According to ML-r2SCAN, HfPt6Rh (P4/mmm) has an interband ε_2 at 0.75 eV of 62. According to ML-r²SCAN+rVV10, BiFe3Se3Y8 (R-3m) has a resistivity–mean free path product along the best axis of 40 ×10⁻¹⁶ Ω m². According to ML-r²SCAN+rVV10 and r²SCAN, Ba2ZnP6F36 (P1) has an average ħω_LO of 39 meV. At the ML-r2SCAN level, MgRh3YZn (R3m) shows an elastic anisotropy index Aᵁ of 0.4. At the ML-r2SCAN level, SrMg5In6 (P42/mcm) shows a B of 43 GPa. At the ML-r2SCAN level, Sc3GaGe2 (Cmmm) shows an intensity reflection coefficient at 550 nm of 52 %. According to ML-r2SCAN, CdF6Pt (R-3) (evaluated at temperature T = 300 K) has a median lifetime of heat-carrying phonons of 7 ps. At the ML-r2SCAN level, AlCo3Ti2 (P4/mmm) shows an RMS Fermi velocity of 4.2 ×10⁵ m/s.